compound & symmetry & case & functional & remark & result \\
\hline
AgCdInO$_3$ & Cm, No. 8 & V$_\text{Cd}$ defect, Δμ at the growth limit of lowest defect ΔH$_f$ & ML-r2SCAN+rVV10 with HSE06 band edges & further charges may be stable & formation energy for E$_F$ in the middle of the band gap 3.23 eV \\
Al$_5$Cu$_3$TePC$_4$S & P3m1, No. 156 & - & ML-r2SCAN & - & bulk modulus K 121 GPa \\
GaSb (110) with a Eu overlayer & - & - & ML-r2SCAN & - & areal energy density of the interface -2.91 J/m² \\
BeTe (110) with a NbAl$_3$ overlayer & - & - & ML-r2SCAN & - & areal energy density of the interface 1.37 J/m² \\
AuBe$_5$Se$_4$ & I4/mmm, No. 139 & - & ML-r2SCAN+rVV10 & - & shear elastic modulus 34.9 GPa \\
AlCd3InSb3As5 & Pba2 & Al migration by the interstitial mechanism, charge: 3, path: the easiest & ML-HSE06 on a learned potential's paths & - & migration barrier 0.85 eV \\
FrSbOS$_2$ & Immm, No. 71 & - & ML-r2SCAN+rVV10 & - & average electron effective mass 0.45 m0 \\
amorphous SiO2/HfO2 with an oxide layer of 50% Lu and 50% V & - & - & ML-r2SCAN & a learned potential made the glass; this method failed a lab check; the HfO2 is largely crystalline & ΔV$_T$ -0.120 V \\
LaMg2ZrN4 & P63/mmc & (10-12) surface & ML-r2SCAN & - & E$_{vac}$ − E$_F$ 3.47 eV \\
InAlAs$_2$ (001) with a Nb$_3$In overlayer & - & - & ML-r2SCAN & - & areal energy density of the interface 0.43 J/m² \\
4H-SiC (000$\bar{1}$) with a ScRh$_3$ overlayer & - & - & ML-r2SCAN with HSE06 band edges & this method failed a lab check & n-SBH 1.10 eV \\
Zn2(NH2)Br3 & Pmmn & - & ML-HSE06 & - & predicted energy gap 4.60 eV \\